# Neural-network predictions for known or invented materials

When Zn₂Ga₂Se₅ in P3̄m1, #164 (300 K) is calculated with ML-r2SCAN+rVV10, the lattice contribution to thermal conductivity in the isotopically pure limit is 3.22 W m⁻¹ K⁻¹.
We ran ML-r²SCAN on Sr₄SiAt₄ in C2/m, #12 and found that its isotope-pure κph at room temperature, averaged over directions (BTE, r2SCAN) is 0.81 W m⁻¹ K⁻¹.
We ran ML-r²SCAN on ScMnTe₂Br in C2/m, #12 (300 K) and found that its lattice contribution to thermal conductivity in the isotopically pure limit is 1.43 W m⁻¹ K⁻¹.
We ran ML-r²SCAN on Na₆CaBr₈ in Fm3̄m, #225 and found that its isotope-pure κph at room temperature, averaged over directions (BTE, r2SCAN) is 1.03 W m⁻¹ K⁻¹.